# Machine-learning estimates for possibly hypothetical materials (not simulated directly)

With ML-r2SCAN+rVV10, we obtain for melt-quenched amorphous CaSiO<sub>x</sub> (Ca:Si = 93:7) (remark: a learned potential made the glass) a formation energy of -3.0 eV/atom.
Calculations on amorphous Na90La10 oxide with ML-r2SCAN+rVV10 (remark: a learned potential made the glass) yield a formation energy of -1.8 eV/atom.
Calculations on melt-quenched amorphous Sr<sub>0.45</sub>B<sub>0.31</sub>K<sub>0.24</sub>O<sub>x</sub> with ML-r2SCAN+rVV10 (remark: a learned potential made the glass) yield a formation energy of -2.8 eV/atom.
With ML-r2SCAN+rVV10, we obtain for melt-quenched amorphous Pd–Ta–P–Te (27 at.% Pd, 22 at.% Ta, 18 at.% P and 33 at.% Te) (remark: a learned potential made the glass) a formation energy of -0.3 eV/atom.